Estimated by a model fitted to DFT

When Al(111) on N-ended Ta2N(−12−11) (ε-Fe2N structure) is calculated with ML-estimated r2SCAN+rVV10 (remark: this method has passed no lab check, and failed one on pairs that react), the interfacial work of separation is 2.61 J/m².